Surrogate-model predictions

| compound | symmetry | case | method | remark | result |
|---|---|---|---|---|---|
| monoclinic ZrO<sub>2</sub> | - | vacancy–P defect pair (V<sub>O</sub>–P<sub>O</sub>) | ML-estimated HSE06 | - | pair binding energy (neutral defects, positive if bound) 2.56 eV |
| Ge-I | - | Cl–N defect pair (Cl<sub>i</sub>–N<sub>Ge</sub>) | estimated HSE06 | - | pair binding energy (N<sub>Ge</sub>′ + Cl<sub>i</sub><sup>•</sup> ⇌ (N<sub>Ge</sub>–Cl<sub>i</sub>)<sup>×</sup>, positive if bound) 1.91 eV |
| c-Si | - | Cr–N defect pair (Cr<sub>i</sub>–N<sub>Si</sub>) | surrogate HSE06 | shallow levels aren't counted | (+/0) thermodynamic transition level below the conduction band edge 0.91 eV |
| alpha-quartz SiO2 | P3221 | Ge on Si's site next to interstitial Si | ML-predicted HSE06 | - | pair binding energy (E<sub>F</sub> at midgap, positive if bound) 0.9 eV |
| zinc blende SiGe | - | vanadium interstitial defect neighboring a Ge vacancy, atomically ordered alloy | estimated HSE06 | - | pair binding energy (V<sub>Ge</sub><sup>×</sup> + vanadium<sub>i</sub><sup>•</sup> ⇌ (V<sub>Ge</sub>–vanadium<sub>i</sub>)<sup>•</sup>, positive if bound) 2.22 eV |
| α-GaN | - | La–Hf defect pair (La<sub>Ga</sub>–Hf<sub>Ga</sub>) | surrogate HSE06 | - | pair binding energy (E<sub>F</sub> at the VBM, positive if bound) -0.07 eV |
| cubic Y2O3 | Ia-3 | interstitial K next to interstitial Mn | ML-estimated HSE06 | shallow levels aren't counted | (3+/2+) thermodynamic transition level above the valence band edge 2.36 eV |
| tetragonal SrTiO<sub>3</sub> | #140 | Na–Fe defect pair (Na<sub>i</sub>–Fe<sub>i</sub>) | surrogate HSE06 | - | pair binding energy (neutral defects, positive if bound) 0.03 eV |